Surrogate-model predictions (not calculations):

ML-r2SCAN+rVV10 run on SmCuTeS (space group Pbca) finished: modulus of elasticity = 95 GPa
ML-DFT-r2SCAN run on CaEr3Co2Ge4Rh (space group P-62m) finished: modulus of elasticity = 143 GPa
ML-DFT-r2SCAN run on Sr3Mn4Ge2Si2 (space group Immm) finished: modulus of elasticity = 98 GPa
ML-DFT-r2SCAN run on SmLuV6O18 (space group P1) finished: modulus of elasticity = 60 GPa
ML-DFT-r2SCAN run on RbSnCl2F (space group P21/m) finished: modulus of elasticity = 17.9 GPa
ML-DFT-r2SCAN run on Sr2Mg3Al (space group P63/mmc) finished: modulus of elasticity = 52 GPa
ML-r2SCAN+rVV10 run on CaAgIn (space group C2/m) finished: modulus of elasticity = 55 GPa
ML-DFT-r2SCAN run on CrPbO2N (space group Cc) finished: modulus of elasticity = 138 GPa
ML-DFT-r2SCAN run on SrMgAg4In2 (space group R-3m) finished: modulus of elasticity = 48.2 GPa
ML-DFT-r2SCAN run on Ta3Tl5VFe2O12 (space group P63/m) finished: modulus of elasticity = 90 GPa
ML-DFT-r2SCAN run on Mg3Ru2H12 (space group P-4m2) finished: modulus of elasticity = 108 GPa
ML-DFT-r2SCAN run on PtW3 (space group P4/nmm) finished: modulus of elasticity = 361 GPa
ML-DFT-r2SCAN run on Zr3Sn2 (space group P4/mbm) finished: modulus of elasticity = 160 GPa
ML-DFT-r2SCAN run on Ti2VGa (space group P4/mmm) finished: modulus of elasticity = 136 GPa
ML-DFT-r2SCAN run on GaRhO3 (space group R3c) finished: modulus of elasticity = 256 GPa
ML-DFT-r2SCAN run on Mg2Rh4Si3 (space group C2/m) finished: modulus of elasticity = 169 GPa
ML-DFT-r2SCAN run on LaRhZnGa2 (space group I-4m2) finished: modulus of elasticity = 68 GPa
ML-DFT-r2SCAN run on Sr2Ag3In2 (space group Cmcm) finished: modulus of elasticity = 44.2 GPa
ML-DFT-r2SCAN run on Mg2TiGa9 (space group P4/mmm) finished: modulus of elasticity = 52 GPa
ML-DFT-r2SCAN run on Cs4FeSr3P4O12 (space group R3) finished: modulus of elasticity = 47.7 GPa
ML-DFT-r2SCAN run on Er2Ni2Al (space group Immm) finished: modulus of elasticity = 108 GPa
ML-DFT-r2SCAN run on LiAl2Ga6Fe2B (space group Immm) finished: modulus of elasticity = 147 GPa
ML-DFT-r2SCAN run on Tl2BeSiTe4 (space group I-42m) finished: modulus of elasticity = 34.8 GPa
ML-DFT-r2SCAN run on Li4Sr4Sb3As (space group Pmc21) finished: modulus of elasticity = 66 GPa